Machine-learning estimates for possibly hypothetical materials (not calculations)

Calculations on orthorhombic Cr3In3Ge2O13 in Pnma, #62 with ML-r2SCAN+U and HSE06 yield a static dielectric constant of 14.7.